Machine-learning estimates, not calculations

KI(110) covered by HfSi₂(010) | estimated r2SCAN+rVV10 (remark: this method failed a lab check: work of separation) | work of separation: 0.29 J/m2
Cmcm VB(010) on Pnma SrCO3(001) | estimated r2SCAN+rVV10 (remark: this method failed a lab check: work of separation) | work of separation: 1.57 J/m2
P6/mmm LaGa2(10-12) on I4/mmm Ca4P2O(001) | estimated r2SCAN+rVV10 (remark: this method failed a lab check: work of separation) | work of separation: 1.29 J/m2
P63/mmc Tl(0001) on F-43m CdTe(111)B | estimated r2SCAN+rVV10 (remark: this method failed a lab check: work of separation) | work of separation: 0.65 J/m2
P21/c Co2Al9(001) on Pmmn Ag3Sn(001) | estimated r2SCAN+rVV10 | work of separation: 1.94 J/m2
LaSeF(0001) covered by wurtzite CuI(101̄0) | estimated r2SCAN+rVV10 | work of separation: 0.45 J/m2
Pd₃P₂S₈(0001) covered by TaN(101̄0) (P6̄2m) | estimated r2SCAN+rVV10 (remark: this method failed a lab check: work of separation) | work of separation: 1.74 J/m2
InP(100) covered by CoGa(110) | estimated r2SCAN+rVV10 (remark: this method failed a lab check: work of separation) | work of separation: 2.15 J/m2
Ca₂Sn(100) covered by tetragonal MoO₂(100) | estimated r2SCAN+rVV10 (remark: this method failed a lab check: work of separation) | work of separation: 1.57 J/m2
Cu₂CdGeSe₄(001) covered by MgI₂(011̄1) | estimated r2SCAN+rVV10 | work of separation: 0.27 J/m2
Ba₃As₂O₈(0001) covered by K₃As(0001) | estimated r2SCAN+rVV10 | work of separation: 1 J/m2
TaS₂(0001) covered by MoP(101̄1) | estimated r2SCAN+rVV10 | work of separation: 1.75 J/m2
Ga₂AsP(001) [zincblende (100)] covered by NaErS₂(101̄4) | estimated r2SCAN+rVV10 | work of separation: 0.86 J/m2
Y₂C(101̄4) covered by TaO₂(100) | estimated r2SCAN+rVV10 | work of separation: 1.73 J/m2
Li₃P(0001) covered by Sb₂Te(0001) | estimated r2SCAN+rVV10 (remark: this method failed a lab check: work of separation) | work of separation: 0.48 J/m2
ScRh₃(110) covered by Ac(110) | estimated r2SCAN+rVV10 | work of separation: 3.83 J/m2
Fm-3m Ag(111) on Pm-3m TiRe(100) | estimated r2SCAN+rVV10 | work of separation: 3.13 J/m2
Pm-3m ErMg(110) on Pm-3n Nb3Sn(110) | estimated r2SCAN+rVV10 | work of separation: 3.1 J/m2
Pm-3m KNiF3(100) on Pnnm CaCl2(010) | estimated r2SCAN+rVV10 | work of separation: 0.65 J/m2
P-3m1 SrZn2P2(10-11) on Pm-3m UO3(110) | estimated r2SCAN+rVV10 | work of separation: 0.97 J/m2
monoclinic HfO₂(111̄) covered by Nb₅B₆(010) | estimated r2SCAN+rVV10 (remark: this method failed a lab check: work of separation) | work of separation: 2.35 J/m2
BeTe(100) covered by SrPd₂(100) | estimated r2SCAN+rVV10 (remark: this method failed a lab check: work of separation) | work of separation: 2.28 J/m2
Fd-3m Ge(100) on Pm-3m BaZrO3(110) | estimated r2SCAN+rVV10 | work of separation: 1.2 J/m2
K₂Pt(111) covered by NbSb₂(101̄) | estimated r2SCAN+rVV10 (remark: this method failed a lab check: work of separation) | work of separation: 0.94 J/m2
ZnTe(100) covered by Ti₂AlC(0001) | estimated r2SCAN+rVV10 (remark: this method failed a lab check: work of separation) | work of separation: 2.47 J/m2
Cr₃C(001) covered by TaGe₂(101̄0) | estimated r2SCAN+rVV10 | work of separation: 4.79 J/m2
Cs(100) covered by HfTe₃(001) | estimated r2SCAN+rVV10 | work of separation: 1.04 J/m2
Fd-3m CoCr2O4(100) on Fm-3m MgO(100) | estimated r2SCAN+rVV10 | work of separation: 1.32 J/m2
InSb(100) covered by tetragonal YSi₂(001) | estimated r2SCAN+rVV10 (remark: this method failed a lab check: work of separation) | work of separation: 1.44 J/m2
Cmcm Pd3S(111) on P-6m2 MoP(10-10) | estimated r2SCAN+rVV10 | work of separation: 2.99 J/m2
TiAl₃(101) covered by NbRu(110) | estimated r2SCAN+rVV10 | work of separation: 4.13 J/m2
LaOF(001) covered by SrIn₂P₂(0001) | estimated r2SCAN+rVV10 | work of separation: 0.84 J/m2